Estimated by a model fitted to DFT

Task: estimate the surrogate r²SCAN+rVV10 result for R3m BaTiO3(11-20) on I-42d AgInS2(110).
Answer: W_sep 1.1 J m⁻²

Q: What does surrogate r²SCAN+rVV10 give for cubic Cr(110) on an orthorhombic PbZrO3(100) substrate (remark: this method failed a lab check: work of separation)?
A: The W_sep is 1 J m⁻².

Task: estimate the surrogate r²SCAN+rVV10 result for cubic MgO(100) on a tetragonal CaHCl(001) substrate.
Answer: W_sep 0.3 J m⁻²

Task: estimate the surrogate r²SCAN+rVV10 result for hexagonal AlTi4N3(0001) on a tetragonal ZnGa2S4(100) substrate (remark: this method failed a lab check: work of separation).
Answer: W_sep 2.6 J m⁻²

Task: estimate the surrogate r²SCAN+rVV10 result for hexagonal V2AlC(0001) on a cubic Ca(110) substrate.
Answer: W_sep 2 J m⁻²

Task: estimate the surrogate r²SCAN+rVV10 result for cubic AlSb(100) on a tetragonal BaHCl(101) substrate.
Answer: W_sep 0.8 J m⁻²

Task: estimate the surrogate r²SCAN+rVV10 result for tetragonal Bi2O2Se(112) on a hexagonal Al5C3N(0001) substrate.
Answer: W_sep 0.8 J m⁻²

Task: estimate the surrogate r²SCAN+rVV10 result for tetragonal Zr2Si(001) on an orthorhombic Ba5Sb4(100) substrate (remark: this method failed a lab check: work of separation).
Answer: W_sep 2 J m⁻²

Task: estimate the surrogate r²SCAN+rVV10 result for orthorhombic NbB(010) on a monoclinic Pt5Se4(001) substrate.
Answer: W_sep 3.2 J m⁻²

Task: estimate the surrogate r²SCAN+rVV10 result for orthorhombic BaPd(010) on a cubic TiIr3(100) substrate.
Answer: W_sep 2.2 J m⁻²

Task: estimate the surrogate r²SCAN+rVV10 result for Fd-3m Pd13Te3(100) on Cmcm BaPd(010).
Answer: W_sep 2.1 J m⁻²

Q: What does surrogate r²SCAN+rVV10 give for cubic BaMoO3(100) on a cubic ScS(100) substrate?
A: The W_sep is 2.3 J m⁻².

Q: What does surrogate r²SCAN+rVV10 give for Fm-3m Li3Sb(111) on Cmcm AgCuS(100)?
A: The W_sep is 0.8 J m⁻².

Task: estimate the surrogate r²SCAN+rVV10 result for F-43m InSb(110) on R-3c LaAlO3(11-20).
Answer: W_sep 0.6 J m⁻²

Q: What does surrogate r²SCAN+rVV10 give for tetragonal HfH2(101) on a hexagonal NbB2(10-11) substrate?
A: The W_sep is 3 J m⁻².

Q: What does surrogate r²SCAN+rVV10 give for cubic Mo(110) on a tetragonal CdZnTe2(100) [zincblende (110)] substrate (remark: this method failed a lab check: work of separation)?
A: The W_sep is 2 J m⁻².

Task: estimate the surrogate r²SCAN+rVV10 result for Be(0001) on Al-ended Nb2AlC(0001) (211 MAX structure) (remark: this method has passed no lab check, and failed one on pairs that react).
Answer: W_sep 2.7 J m⁻²

Q: What does surrogate r²SCAN+rVV10 give for orthorhombic CaAg(001) on an orthorhombic Ru5Si3(110) substrate?
A: The W_sep is 2.8 J m⁻².

Task: estimate the surrogate r²SCAN+rVV10 result for tetragonal Nb3B2(111) on an orthorhombic Cr3C2(101) substrate.
Answer: W_sep 5.1 J m⁻²

Task: estimate the surrogate r²SCAN+rVV10 result for orthorhombic BiInO3(100) on an orthorhombic LaScO3(100) substrate.
Answer: W_sep 2.6 J m⁻²

Q: What does surrogate r²SCAN+rVV10 give for cubic Ni(111) on a cubic LuIr2(111) substrate?
A: The W_sep is 4 J m⁻².

Task: estimate the surrogate r²SCAN+rVV10 result for orthorhombic BaPdS2(110) on a cubic K2Se(111) substrate.
Answer: W_sep 0.4 J m⁻²

Task: estimate the surrogate r²SCAN+rVV10 result for cubic CdTe(110) on a cubic VFeSb(110) substrate.
Answer: W_sep 1.3 J m⁻²

Task: estimate the surrogate r²SCAN+rVV10 result for cubic NdHg(111) on a cubic BaSe(100) substrate (remark: this method failed a lab check: work of separation).
Answer: W_sep 0.7 J m⁻²

Task: estimate the surrogate r²SCAN+rVV10 result for orthorhombic PdF4(100) on a rhombohedral MgB9N(0001) substrate.
Answer: W_sep 5.7 J m⁻²

Q: What does surrogate r²SCAN+rVV10 give for Im-3m V(110) on Fm-3m Li2O(111) (remark: this method failed a lab check: work of separation)?
A: The W_sep is 0.8 J m⁻².

Q: What does surrogate r²SCAN+rVV10 give for tetragonal YSi2(001) on a cubic Co2MnGa(100) substrate?
A: The W_sep is 4.8 J m⁻².

Task: estimate the surrogate r²SCAN+rVV10 result for orthorhombic PdSi(111) on a cubic LuPd(100) substrate.
Answer: W_sep 3.6 J m⁻²

Q: What does surrogate r²SCAN+rVV10 give for I41/amd YSi2(001) on Pnma CuSbS2(001) (remark: this method failed a lab check: work of separation)?
A: The W_sep is 0.9 J m⁻².

Q: What does surrogate r²SCAN+rVV10 give for Pm-3m HoMg(100) on I41/amd Mo2N(001)?
A: The W_sep is 3.1 J m⁻².

Task: estimate the surrogate r²SCAN+rVV10 result for Fe(110) in contact with Li2O(111) (antifluorite type) (remark: this method failed a lab check: a work of adhesion's change between two substrates).
Answer: W_sep 0.8 J m⁻²

Q: What does surrogate r²SCAN+rVV10 give for cubic PdCu3(100) on a tetragonal Cu2ZnSnS4(001) substrate (remark: this method failed a lab check: work of separation)?
A: The W_sep is 1.7 J m⁻².